ML-DFT (r2SCAN) gives a (01-15)-oriented surface of titanium niobium oxide (TiNbO3) (R-3) an E_surf of 1.3 J/m².
ML-r2SCAN+rVV10 predicts that the (100) surface of TaVSbTe6 (P2) has an E_surf of 0.2 J/m².
ML-hybrid DFT (HSE06) gives the MgZn2Si3Ag6S12 (11-1) surface (C2/c) (from the bulk band edges) an ionization potential (IP) of 6.4 eV.
ML-r2SCAN+rVV10 predicts that Zr(0001) on molybdenum disilicide-structured WSi2(101) (remark: this method failed a lab check) has an interfacial work of separation of 4.2 J/m².